TiNb2C2 in R-3m; ML-r²SCAN; phonon-limited resistivity at 300 K: 19 μΩ cm
BaBr2(001) [Pnma] on top of TaON(100) [P21/c]; ML-r2SCAN+rVV10 (remark: this method failed a lab check); work of separation: 0.6 J/m²
KCeS2 in R-3m, at 300 kelvin; ML-r2SCAN+rVV10; isotopically pure lattice thermal conductivity: 5 W/(m K)
VMo3Ga2C2 in P3m1; ML-r²SCAN; formation energy: -0.3 eV per atom
Tc3Tl on amorphous Al2O3; ML-r²SCAN (remark: a learned potential made the glass; this method failed a lab check); effective work function: 4.1 eV
EuBe3O4 in P-62c; ML-r²SCAN; predicted band gap: 0.5 eV
Mg30NiMnO32 in P4/mmm; ML-r2SCAN+U, with HSE06's ε∞; static dielectric constant: 10
amorphous Nb22.8Ga8O69.1; ML-r2SCAN+rVV10 (remark: a learned potential made the glass); formation energy: -2.7 eV/atom
YScCuZn(110) surface in F-43m; ML-r²SCAN; work function: 3.5 eV
Cu3Al/amorphous HfO2; ML-r²SCAN (remark: a learned potential made the glass); unrelaxed work of separation: 1.6 J/m²
amorphous AlGeSeS (atomic ratio Al:Ge:Se:S = 7:32:29:32); ML-HSE (remark: a learned potential made the glass); predicted gap without tail states: 2.5 eV
β-Ga1.25Al0.75O3/β-AlGa0.5In0.5O3 heterojunction (substrate: β-In0.25Ga1.75O3(010)); an ML model of a dielectric-dependent hybrid+SOC (remark: this method failed a lab check); hole barrier from the first layer into the second: 0.1 eV
In0.5Ga0.5P/Zn0.75Mg0.25S0.25Se0.75 on InP(001); ML-HSE06+SOC (remark: this method failed a lab check); electron barrier from the first layer into the second: 0.2 eV
Ta in Im-3m, dilute Bi solute; ML-r²SCAN; heat of solution from its element: 0.7 eV
AgMg2InSe4 in I-42m, Ag migration by the interstitial mechanism, charge: 1, path: the easiest; ML-HSE06 on a learned potential's paths; migration barrier: 0.3 eV
KTl2LuF6 in I4/m; ML-r²SCAN; formation energy: -3.1 eV per atom